Estimates, from a fitted model

Columns: ML-estimated enthalpy of formation [eV per atom]; ML-estimated volume per atom [Å³]
K2H2SO5: -1.77 13.54
Er2Zr2O7: -3.84 12.96
Tb3MnAl9Te2Se18: -1.24 26.2
YIn2: -0.56 25.2
LaHO2: -2.81 13.00
Cd3Gd: -0.32 23.5
YCo2BrO4: -1.98 14.14
Tl4Te: -0.15 30.7
Ir4Co: 0.02 13.61
TbBrO (P4/nmm, #129): -3.27 20.0
Fe2C2W: 0.01 9.62
SrFeAlO4: -2.79 14.07
Ba2Te3 (P-3m1, #164): -1.59 39.7
Ti0.4Gd0.6: -0.07 26.6
CeCo2Si3Ge: -0.60 15.48
La3Ag2: -0.25 30.1